Machine-learning estimates for possibly hypothetical materials

1. Ta3Nb2Ru in No. 12, (110) surface: ML-r2SCAN work function φ 3.89 eV